- triclinic C₈H₁₂IN₃ (P1̄): ML-DFT-HSE06 estimated band gap E_g 4.1 eV
- cubic ordered Ga₀.₂₅Al₀.₇₅As (P4̄3m), Mn substitutional on Ga (Mn_Ga): ML-DFT-HSE06 (remark: further charges may be stable) trap level E_t − E_v (0/+1) 0.0 eV
- GaAs/InGaSb (In fraction 0.125) heterojunction on a (001) In₀.₀₆₂₅Al₀.₉₃₇₅P substrate: ML-HSE06+SOC (remark: this method failed a lab check) valence band discontinuity ΔE_v (positive if higher in GaAs) -1.2 eV
- Sr₃Cd gate on a-Al₂O₃: ML-DFT-r2SCAN (remark: a learned potential made the glass; this method failed a lab check) effective work function 3.3 eV
- orthorhombic LaCu₂In₂ (Cmcm): ML-DFT-r2SCAN bulk elastic modulus 74 GPa
- orthorhombic MgGa₂SiN₄ (Pna2₁): ML-DFT-HSE06 estimated band gap E_g 4.4 eV
- monoclinic Ca₃Pd₄Ge₂ (C2/m): ML-DFT-r2SCAN formation energy per atom -0.7 eV/atom
- triclinic Ba₅Ca₂Mo₄P₂O₂₂ (P1̄): ML-DFT-r2SCAN m_e* 13 m_0
- Bi₂Se₃ monolayer supported on ZrSiTe: ML-r2SCAN+rVV10 unrelaxed separation energy per unit area 0.3 J m⁻²
- orthorhombic K₃VO₄ (Pnma), (100) surface plane, from the bulk band edges: ML-DFT-r2SCAN valence band maximum below the vacuum level 5.1 eV
- tetragonal CuGaRhO₄ (P4₁22), at 300 K: ML-DFT-r2SCAN lattice thermal conductivity κ_pure of isotopically pure material 5 W/(m·K)
- B32SbN31 (P-43m): ML-DFT-r2SCAN shear elastic modulus 240 GPa